Surrogate-model predictions

crystal	space group	system	theory	remark	ε(-3/-4) − E_V [eV]
HfO2	Pca21	interstitial Be with C occupying one Hf site as its nearest neighbour	ML-estimated HSE06	shallow levels aren't counted	5.19